Estimates for ideal, clean interfaces

Rh(100) with a HfIr<sub>3</sub>(110) overlayer
functional: ML-estimated r²SCAN+rVV10
work of interfacial separation: 5.68 J m⁻²

AgAlSe<sub>2</sub>(101) with a Mo<sub>2</sub>C(010) overlayer
functional: ML-estimated r²SCAN+rVV10
remark: this method failed a lab check: work of separation
work of interfacial separation: 2.18 J m⁻²

Pm-3m HoHg(110) on Cmcm InPO4(010)
functional: ML-estimated r²SCAN+rVV10
remark: this method failed a lab check: work of separation
work of interfacial separation: 2.72 J m⁻²

Pm-3m HoRh(111) on Pnma PdGe(101)
functional: ML-estimated r²SCAN+rVV10
work of interfacial separation: 3.12 J m⁻²